Approximate values from a learned model for real and hypothetical materials:

With ML-r2SCAN+rVV10, we obtain for amorphous Hf30.7Bi9.2O30.1N30.1 (remark: a learned potential made the glass) a Young's modulus of 130 GPa.
Calculations on amorphous Al14.6Sn14.3In4.8Ge2.9O63.4 with ML-r2SCAN+rVV10 (remark: a learned potential made the glass) yield a Young's modulus of 135 GPa.
Calculations on amorphous iron-tantalum-niobium-nitrogen (64 at.% Fe, 14 at.% Ta, 9 at.% Nb and 13 at.% N) with ML-r2SCAN (remark: a learned potential made the glass; the modulus is about 15% above a fully relaxed glass's) yield a Young's modulus of 153 GPa.
Calculations on amorphous Si23.8Al8.3Sr4O64 with ML-r2SCAN+rVV10 (remark: a learned potential made the glass) yield a Young's modulus of 71 GPa.
Calculations on amorphous Al54Y46 oxynitride with 42% N with ML-r2SCAN+rVV10 (remark: a learned potential made the glass) yield a Young's modulus of 134 GPa.
With ML-r2SCAN+rVV10, we obtain for amorphous Ag56Si24Hf20 oxide (remark: a learned potential made the glass) a Young's modulus of 75 GPa.
Calculations on amorphous Hf13.4Zr11.1Si7.4La1.7O66.4 with ML-r2SCAN+rVV10 (remark: a learned potential made the glass) yield a Young's modulus of 118 GPa.
With ML-r2SCAN+rVV10, we obtain for amorphous antimony-tellurium-selenium (42 at.% Sb, 17 at.% Te and 41 at.% Se) (remark: a learned potential made the glass) a Young's modulus of 19.9 GPa.